# Properties predicted by machine learning for known or invented materials (not first-principles results)

When a Sn_O center in Ga₅Bi₃O₁₂ (Ia3̄d) is calculated with ML-r²SCAN with HSE06 band edges (remark: further charges may be stable), the acceptor level (0/1−) above E_v is 2.5 eV. When a Co_Mg center in MgLiKTe₂ (P3m1) is calculated with ML-r²SCAN+rVV10 with HSE06 band edges (remark: further charges may be stable), the acceptor level (0/1−) above E_v is 2.0 eV. We ran ML-r²SCAN with HSE06 band edges on a F_O center in strontium selenite (P2₁/m) (remark: further charges may be stable) and found that its acceptor level (0/1−) above E_v is 2.9 eV. We ran ML-DD-RSH-CAM on a V_Ag center in AlCd₂AgO₄ (I4̄2m) (remark: further charges may be stable) and found that its acceptor level (0/1−) above E_v is 1.1 eV. We ran ML-r²SCAN with HSE06 band edges on a N_S center in Sr₄P₆N₁₂S (I4̄3m) (remark: further charges may be stable) and found that its acceptor level (0/1−) above E_v is 1.6 eV. When a Zr_Hf center in ordered Hf₀.₈₇₅Ti₀.₁₂₅O₂ (P1) is calculated with ML-r²SCAN with HSE06 band edges (remark: further charges may be stable), the acceptor level (0/1−) above E_v is 4.5 eV. When Zn on Hf's site in HfZnAsN (Pmmn) is calculated with ML-HSE06 (remark: further charges may be stable), the acceptor level (0/1−) above E_v is 0.0 eV. We ran ML-r²SCAN with HSE06 band edges on a C_As center in Ga₂SrAs₂ (P2/m) (remark: further charges may be stable) and found that its acceptor level (0/1−) above E_v is 0.0 eV.